Output of a DFT surrogate

[ML-r2SCAN] amorphous Si60La21Ti10Mg9 oxide (remark: a learned potential made the glass): energy of formation (E_form) = -3.1 eV/atom
[an ML model of a learned potential] a-Si0.56Ti0.27Al0.11Y0.06O1.91: mass density = 2.8 g/cm^3
[ML-r2SCAN+U] NiSb2O6 in P-31m: bulk modulus K = 151 GPa
[ML-r2SCAN] SrCaCu4Sb2Se8 in Pmn21: optical dielectric constant = 11